Estimates, from a fitted model

For each compound: ML-estimated thermal conductivity [W/(m K)]; ML-estimated melting point [K]; ML-estimated mean atomic volume [Å^3]; ML-estimated ΔH_f [eV/atom]
CoIO 4.26 1086 20.3 -0.84
HgLiTe (mercury lithium telluride) 0.80 855 24.9 -0.57
Nb2PdSe6 (niobium palladium selenide) 5.5 1419 21.4 -0.75
Cu0.55Tl0.004Ag0.396InTe2 1.63 993 31.0 -0.31
In0.9Ga0.1As 8.8 1143 27.3 -0.30
K3Na3YF9 (potassium sodium yttrium fluoride) 1.52 1041 15.86 -3.37
SrCaSe2 (strontium calcium selenide) 5.6 2152 28.0 -2.32
Cd2Si (cadmium silicide) 7.4 854 21.9 0.02
Be4GaNi 48.4 1464 9.22 -0.26
HfRb2Si3O9 2.10 1696 14.73 -3.16
NbCs3HOF7 0.58 713 19.42 -2.92
intermetallic HoAl8Cr4 6.2 1640 15.68 -0.26
Sn4GaLiK4Te12 0.55 786 35.4 -0.62
SrAlI5 0.463 656 42.2 -1.30
In2Cu2P3 (indium copper phosphide) 8.2 1027 19.21 -0.20
TaGdCe2Ba2O10 1.63 2187 15.61 -3.54
Pm CoKS2 3.80 1144 22.3 -0.85
Ce3In5O12 (cerium indium oxide) (Ia-3d) 4.28 2128 14.14 -2.67
Sb0.87Mo0.13S2 1.33 813 23.9 -0.28
Pd1.7C0.3O 9.5 1151 12.70 -0.49
RbHgCl3 (rubidium mercury chloride) 0.84 625 30.0 -1.41
Al0.76B0.24N 16.9 2116 9.51 -1.48
LiNi0.2Al0.3Co0.45V0.05O2 4.30 1557 8.42 -2.17
Sc0.42Ti0.58CoSb (scandium titanium cobalt antimonide) 8.0 1654 17.58 -0.73